Neural-network predictions for materials that may not exist.

- CuYSe2 [C2/m], P_Se: ML-r²SCAN with HSE06 band edges (remark: further charges may be stable) transition level ε(0/-1) measured from the VBM 0.22 eV